Calculated results with some random noise added

approximate HSE06 predicts that the (Ta_Hf–Al_Hf) defect complex in hafnium zirconium oxide HfZrO4 (Pc, no. 7) (ordered alloy structure) (remark: some electrons of Al_Hf–Ta_Hf(-5) may be the host's own; Al_Hf–Ta_Hf(-5) may not be converged; some electrons of Ta_Hf(-4) may be the host's own) has an Eb (positive means attraction) for Al_Hf¹⁻ + Ta_Hf⁴⁻ -> (Al_Hf-Ta_Hf)⁵⁻ of -0.57 eV.

approximate HSE06 gives Be on Ga's site next to Li on Ga's site in β-Ga2O3 (C2/m) an Eb (positive means attraction) for neutral defects of 0.59 eV.

approximate HSE06 predicts that the (Sr_Hf–Lu_Hf) defect complex in monoclinic HfO2 (P21/c, no. 14) has an Eb (positive means attraction) for Fermi level at the conduction band minimum of -0.42 eV.